This document contains no calculations or measurements, only machine-learned estimates of what each named method would give. Some random noise has been added.

We report the estimated r2SCAN segregation energy (energy change on moving the dopant from inside the semiconductor to its most stable interface site) for a single vanadium interstitial at the interface of TiSi on Ge (111) (remark: an idealized interface) as about -2.6 eV.
Checked the estimated r2SCAN dopant segregation energy (positive if the dopant prefers the semiconductor interior to every interface site) for substitutional Mg on the Si site at the plane of contact between HfMo2 and Si (110) (remark: an idealized interface) and got -4.0 eV.
The segregation energy (best interface site versus semiconductor bulk, negative values favour pile-up) obtained with estimated r2SCAN for the C_i defect at the boundary between Si (001) and a film of Pd (remark: an idealized interface) is about -1.9 eV.
Evaluating the solute segregation energy (energy with the dopant at its preferred interface site less that with it in the semiconductor) for Fe at an interstitial site at the junction of Pt3Ga and Si (001) (remark: an idealized interface) with estimated r2SCAN gives about -2.22 eV.
For P occupying one Ge site at the interface of Ge (110) with an overlayer of YSi (CrB type) (remark: an idealized interface), the interface segregation energy (referenced to the dopant inside the semiconductor, negative if the best interface site attracts it) at the estimated r2SCAN level of theory is -1.2 eV.
Result for Be on a host lattice site at the SiGe (001) face beneath a layer of a-Dy2O3 (remark: an idealized interface; a learned potential made the glass), estimated r2SCAN level, interface segregation energy (lowest-energy interface site minus semiconductor bulk site): about -1.24 eV.
Note on the Mg_Si substitutional defect at the boundary between Si (001) and a film of BaGe (relaxed from COD 2311050) (remark: an idealized interface): segregation energy per dopant atom with estimated r2SCAN is about -2.28 eV.
Using estimated r2SCAN, we find that the dopant segregation energy for an interstitial Cl atom at the buried interface of Pt2Sn3 (relaxed from COD 1522860)-covered Si (111) (remark: an idealized interface) is -3.4 eV.
We consider an interstitial O atom at the interface of Si (001) with an overlayer of AuCu (remark: an idealized interface), for which the estimated r2SCAN dopant segregation energy (best interface site relative to the semiconductor interior, negative if the interface is preferred) is about -0.2 eV.
